entry: ThRu | ML-estimated formation enthalpy | -0.60 eV/atom